Estimated by a model fitted to DFT

[ML-estimated DFT-HSE06] ZnTe, migration of the P interstitial, charge state +1: migration barrier = 0.59 eV
[ML-estimated DFT-r2SCAN] Si, vacancy-mediated In diffusion on the Si sublattice, charge state -2: migration barrier = 1.96 eV
[ML-predicted DFT-r2SCAN] cuprite Cu₂O (Pn-3m), migration of the Mo interstitial, charge state +2: migration barrier = 0.89 eV
[ML-DFT-HSE06] zinc-blende BAs (F-43m), migration of the Sb interstitial, charge state +3: migration barrier = 2.63 eV